amorphous Si47Zr33B20 oxide was studied in ML-r2SCAN with HSE06's shift (remark: a learned potential made the glass; this method failed a lab check), where its estimated Tauc gap equals 5.76 eV.

Within ML-r2SCAN with HSE06's shift, amorphous 85SiO₂–15WO₃ (mol%) (remark: a learned potential made the glass; this method failed a lab check) is found to have an estimated Tauc gap of 4.92 eV.

Within ML-r2SCAN with HSE06's shift, a-As₅₆Te₄₄ (remark: a learned potential made the glass; this method failed a lab check) is found to have an estimated Tauc gap of 0.68 eV.

amorphous Ta51Bi29Al20 oxide was studied in ML-r2SCAN with HSE06's shift (remark: a learned potential made the glass; this method failed a lab check), where its estimated Tauc gap equals 4.29 eV.

amorphous Si9Te91 was studied in ML-r2SCAN with HSE06's shift (remark: a learned potential made the glass; this method failed a lab check), where its estimated Tauc gap equals 0.59 eV.

amorphous Al48Si44P8 oxide was studied in ML-r2SCAN with HSE06's shift (remark: a learned potential made the glass; this method failed a lab check), where its estimated Tauc gap equals 6.49 eV.

Within ML-r2SCAN with HSE06's shift, a-Si₀.₇₅Ba₀.₂₅O₁.₀₂₆N₀.₄₈₃ (remark: a learned potential made the glass; this method failed a lab check) is found to have an estimated Tauc gap of 5.02 eV.

amorphous 33.8Al₂O₃–56.1HfO₂–10.1Na₂O (mol%) was studied in ML-r2SCAN with HSE06's shift (remark: a learned potential made the glass; this method failed a lab check), where its estimated Tauc gap equals 5.77 eV.

amorphous 72.6GeO₂–27.4Al₂O₃ (mol%) was studied in ML-r2SCAN with HSE06's shift (remark: a learned potential made the glass; this method failed a lab check), where its estimated Tauc gap equals 4.48 eV.

amorphous 35.1P₂O₅–64.9MgO (mol%) was studied in ML-r2SCAN with HSE06's shift (remark: a learned potential made the glass; this method failed a lab check), where its estimated Tauc gap equals 6.84 eV.

Within ML-r2SCAN with HSE06's shift, a-Ge₄₉Sn₁₉Sb₈Te₂₄ (remark: a learned potential made the glass; this method failed a lab check) is found to have an estimated Tauc gap of 0.27 eV.

Within ML-r2SCAN with HSE06's shift, amorphous P50N45Si5 oxide (remark: a learned potential made the glass; this method failed a lab check) is found to have an estimated Tauc gap of 4.60 eV.

amorphous 66.3SiO₂–21.4CaO–7B₂O₃–5.3ZnO (mol%) was studied in ML-r2SCAN with HSE06's shift (remark: a learned potential made the glass; this method failed a lab check), where its estimated Tauc gap equals 6.38 eV.

a-Ge₂₀Si₁₈Te₆₂ was studied in ML-r2SCAN with HSE06's shift (remark: a learned potential made the glass; this method failed a lab check), where its estimated Tauc gap equals 0.76 eV.

amorphous 44.8HfO₂–21.2Al₂O₃–33.9TiO₂ (mol%) was studied in ML-r2SCAN with HSE06's shift (remark: a learned potential made the glass; this method failed a lab check), where its estimated Tauc gap equals 4.31 eV.

a-In₂₇Te₄₈S₂₅ was studied in ML-r2SCAN with HSE06's shift (remark: a learned potential made the glass; this method failed a lab check), where its estimated Tauc gap equals 0.85 eV.

amorphous Al69W24K7 oxide was studied in ML-r2SCAN with HSE06's shift (remark: a learned potential made the glass; this method failed a lab check), where its estimated Tauc gap equals 4.38 eV.

amorphous B60Mo40 oxynitride with 19% N was studied in ML-r2SCAN with HSE06's shift (remark: a learned potential made the glass; this method failed a lab check), where its estimated Tauc gap equals 3.61 eV.

a-Si₀.₆₈La₀.₃₂O₁.₃₁₅N₀.₃₅ was studied in ML-r2SCAN with HSE06's shift (remark: a learned potential made the glass; this method failed a lab check), where its estimated Tauc gap equals 5.12 eV.

amorphous Si36P10Sb8S46 was studied in ML-r2SCAN with HSE06's shift (remark: a learned potential made the glass; this method failed a lab check), where its estimated Tauc gap equals 1.83 eV.

amorphous Ge42Ta30W28 oxide was studied in ML-r2SCAN with HSE06's shift (remark: a learned potential made the glass; this method failed a lab check), where its estimated Tauc gap equals 4.39 eV.

a-Ga₁₇Sb₁₇Te₆₂Se₄ was studied in ML-r2SCAN with HSE06's shift (remark: a learned potential made the glass; this method failed a lab check), where its estimated Tauc gap equals 0.73 eV.

amorphous 66.7HfO₂–23.5La₂O₃–9.9PbO (mol%) was studied in ML-r2SCAN with HSE06's shift (remark: a learned potential made the glass; this method failed a lab check), where its estimated Tauc gap equals 4.37 eV.

a-Zr₀.₆₄Ga₀.₂₇Si₀.₀₉O₁.₀₉₃N₀.₅₁₄ was studied in ML-r2SCAN with HSE06's shift (remark: a learned potential made the glass; this method failed a lab check), where its estimated Tauc gap equals 3.53 eV.

Within ML-r2SCAN with HSE06's shift, amorphous Si57Zr31Al12 oxynitride with 25% N (remark: a learned potential made the glass; this method failed a lab check) is found to have an estimated Tauc gap of 4.16 eV.

a-Sb₃₄Ag₂₀Se₄₆ was studied in ML-r2SCAN with HSE06's shift (remark: a learned potential made the glass; this method failed a lab check), where its estimated Tauc gap equals 0.85 eV.

Within ML-r2SCAN with HSE06's shift, a-Ba₁₉Te₆₂Se₁₉ (remark: a learned potential made the glass; this method failed a lab check) is found to have an estimated Tauc gap of 0.97 eV.

amorphous 61CaO–25SiO₂–14WO₃ (mol%) was studied in ML-r2SCAN with HSE06's shift (remark: a learned potential made the glass; this method failed a lab check), where its estimated Tauc gap equals 4.79 eV.

Within ML-r2SCAN with HSE06's shift, amorphous Mo oxynitride with 42% N (remark: a learned potential made the glass; this method failed a lab check) is found to have an estimated Tauc gap of 2.90 eV.

amorphous Cu74Te14Si12 oxide was studied in ML-r2SCAN with HSE06's shift (remark: a learned potential made the glass; this method failed a lab check), where its estimated Tauc gap equals 3.50 eV.

amorphous 32.4Sc₂O₃–32.4TiO₂–14.7B₂O₃–20.6SiO₂ (mol%) was studied in ML-r2SCAN with HSE06's shift (remark: a learned potential made the glass; this method failed a lab check), where its estimated Tauc gap equals 4.51 eV.

Within ML-r2SCAN with HSE06's shift, amorphous 85La₂O₃–15B₂O₃ (mol%) (remark: a learned potential made the glass; this method failed a lab check) is found to have an estimated Tauc gap of 5.06 eV.